Estimates only: a machine-learned model predicted what each named method would give, and no value below is a calculation or measurement. Some random noise has been added.

For reference, the surrogate r2SCAN minimum segregation energy (interface minus semiconductor interior, at the most favourable site) for the Mn interstitial at the interface between IrGe and Si(111) (remark: an idealized interface) is -0.7 eV.
As for substitutional Bi on the Si site sitting between the YGa6 film and the Si(001) surface (remark: an idealized interface), the segregation energy (best interface site versus semiconductor bulk, negative values favour pile-up) with surrogate r2SCAN comes out at about -0.82 eV.
We report the surrogate r2SCAN best-site segregation energy for the Cu interstitial at the interface between Ni2Ge and Ge(110) (remark: an idealized interface) as about -1.6 eV.
In surrogate HSE06, the defect-pair binding energy (all species neutral, positive for attraction) associated with the nearest-neighbour configuration of Te at a site normally held by C and substitutional P on the C site in SiC (P63mc) is 0.2 eV.
With the surrogate HSE06 functional, the defect binding energy (pair and separate parts all uncharged, positive means bound) for Mo at an interstitial site adjacent to a single Y atom replacing Al in Al2O3 (C2/m) works out to about 0.8 eV.
Density functional theory with surrogate r2SCAN puts the work of separation (relaxed, with the impurity staying on whichever surface gives the lower energy) for a layer of W(110) on a substrate of cubic perovskite-type SrMoO3(110) with S impurities at 9.0e14 cm⁻² sandwiched between them (remark: not checked against measurements) at about 0.39 J/m2.
The surrogate HSE06 functional places the binding energy (cost of moving the two defects far apart, all species neutral) for one Cr atom in place of a host Si atom and Sc at an interstitial site on neighbouring sites in silicon at 2.2 eV.
For the first-neighbour pair formed by Mg at a site normally held by Mo and N at a site normally held by Se in monolayer MoSe2, the surrogate HSE06 neutral-pair binding energy (positive when the pair is more stable than its separate neutral parts) is 0.8 eV.
Method: surrogate r2SCAN; property: segregation energy (best interface site versus semiconductor bulk, negative values favour pile-up); structure: the Cr_i defect at the boundary between Si(001) and a film of Au (fcc) (remark: an idealized interface); value: -0.6 eV.
Surrogate HSE06 | the 1NN complex of Ru occupying one Ge site with Ba occupying one Ge site in SiGe, ordered as zinc blende (the real alloy is random) | binding energy (cost of moving the two defects far apart, all species neutral) | 1.13 eV
The surrogate HSE06 number for the pair binding strength (energy by which the neutral pair lies below its separate neutral constituents) of a pair of adjacent defects in BeO (P63mc) comprising F substituting for O and the F-on-O substitution is 0.6 eV.
Going by surrogate r2SCAN, the interfacial work of separation for the Al(001)/aluminium diboride-type MgB2(10-11) interface after the addition of 5.9e14 atoms/cm² of N (remark: not checked against measurements) should be 2.1 J/m².
Next is an interstitial Co atom at the interface of SiGe(110) with an overlayer of YGa6 (relaxed from COD 1523759) (remark: an idealized interface), where surrogate r2SCAN puts the segregation energy (final minus initial energy as the dopant leaves the semiconductor interior for the best interface site) at -1.7 eV.
For SnO (P4/nmm) with the Li interstitial sitting right next to a single Pd atom replacing Sn (remark: all defects neutral), the pair binding energy at the surrogate HSE06 level of theory is 2.74 eV.
With the surrogate HSE06 functional, the trap binding energy (last interstitial only, all species neutral, positive if trapped) for Na at an interstitial site held at a vacancy whose nearest neighbours include two Sb in germanium works out to 0.7 eV.
For the interface segregation energy (referenced to the dopant inside the semiconductor, negative if the best interface site attracts it) for Pt2Si (ThH2 type) on SiGe(001) with substitutional As on the Si site at the interface (remark: an idealized interface), the surrogate r2SCAN value is 0.4 eV.
